# Output of a DFT surrogate (not simulated directly)

ML-r2SCAN predicts that monoclinic PdInF₅ in P2₁, No. 4 has an enthalpy of formation of -2.17 eV per atom. ML-r2SCAN gives tetragonal Mn₆VFe₃B₂Mo₂ in I4̄m2, No. 119 an enthalpy of formation of -0.09 eV per atom. ML-PBEsol gives monoclinic In₃Ag₂As₁₅ in C2, No. 5 an enthalpy of formation of -0.01 eV per atom. ML-r2SCAN predicts that AgCu8Al2 in Pnma has an enthalpy of formation of -0.08 eV per atom.